{"compound": "BiBa4O7", "space_group": "P2_1", "system": "at 300 K", "method": "ML-r²SCAN", "isotopically pure lattice thermal conductivity [W/(m K)]": 0.9}